Surrogate-model predictions

## P4/mcc NbTe4(100)/Pmn2_1 Ag3PS4(100)
surrogate r²SCAN+rVV10 results
remark: this method failed a lab check: work of separation
work of separation: 0.53 J/m²

## I4/m Nb4N5(100) on P4/mcc NbTe4(100)
surrogate r²SCAN+rVV10 results
work of separation: 1.07 J/m²

## P6_3/mmc MoTe2(0001)/R-3m KYS2(0001)
surrogate r²SCAN+rVV10 results
work of separation: 0.2 J/m²

## Pm-3m ScPt(110)/P6_3/mmc Ti2InN(0001)
surrogate r²SCAN+rVV10 results
work of separation: 3.63 J/m²

## Fm-3m RbCl(100)/Fm-3m CdF2(111)
surrogate r²SCAN+rVV10 results
work of separation: 0.34 J/m²

## Cmcm CaTi2O4(010) on Pnnm CuSe2(001)
surrogate r²SCAN+rVV10 results
work of separation: 2.26 J/m²

## P6_3/mmc Hf(10-10)/P4_2/mnm GeO2(100)
surrogate r²SCAN+rVV10 results
remark: this method failed a lab check: work of separation
work of separation: 5.5 J/m²

## Cmcm SrSn(010)/Cmcm ZrSi2(001)
surrogate r²SCAN+rVV10 results
work of separation: 1.01 J/m²

## Pm-3m TbHg(100) on I-42m Zr3GeO8(001)
surrogate r²SCAN+rVV10 results
remark: this method failed a lab check: work of separation
work of separation: 3.38 J/m²

## Pb(001) on ZnO(10−10)
surrogate r²SCAN+rVV10 results
remark: this method failed a lab check: a work of adhesion's change between two substrates
work of separation: 0.74 J/m²

## Fm-3m AgBr(100)/Immm Li2PdO2(001)
surrogate r²SCAN+rVV10 results
work of separation: 0.38 J/m²

## P213 RhSi(110) on P63/mcm Hf5Ge3(10-10)
surrogate r²SCAN+rVV10 results
work of separation: 3.83 J/m²

## P-3m1 Nd2O3(0001) on Fm-3m BaO(100)
surrogate r²SCAN+rVV10 results
work of separation: 0.69 J/m²

## Pbcn W2C(010) on Pm-3m YMg(111)
surrogate r²SCAN+rVV10 results
work of separation: 3.94 J/m²

## Fd-3m LaRh2(111)/I-4 InPS4(100)
surrogate r²SCAN+rVV10 results
remark: this method failed a lab check: work of separation
work of separation: 3.07 J/m²

## F-43m CdSe(110)/P2_1/c ZrO2(11-1)
surrogate r²SCAN+rVV10 results
work of separation: 0.61 J/m²

## P6_222 TaGe2(10-11)/P4/mbm YB4(100)
surrogate r²SCAN+rVV10 results
work of separation: 2.32 J/m²

## Fm-3m Co2MnSn(100)/Pm-3m PdCu3(110)
surrogate r²SCAN+rVV10 results
work of separation: 3.77 J/m²

## Fm-3m TaN(100)/Cmce Ba2PdF6(100)
surrogate r²SCAN+rVV10 results
remark: this method failed a lab check: work of separation
work of separation: 1.64 J/m²

## Fm-3m Au(111) on P3112 V6C5(0001)
surrogate r²SCAN+rVV10 results
work of separation: 3.12 J/m²

## Fm-3m Rh(100)/Cmc2_1 Bi2GeO5(100)
surrogate r²SCAN+rVV10 results
remark: this method failed a lab check: work of separation
work of separation: 1.96 J/m²

## Pm-3m TbZn(111)/Pm-3m FeNi3(111)
surrogate r²SCAN+rVV10 results
work of separation: 3.41 J/m²

## Ba(110) on NaTaO3(001)
surrogate r²SCAN+rVV10 results
remark: this method failed a lab check: a work of adhesion's change between two substrates
work of separation: 1.22 J/m²

## Fd-3m ScNi2(100)/Pm-3n Nb3Sn(100)
surrogate r²SCAN+rVV10 results
work of separation: 3.8 J/m²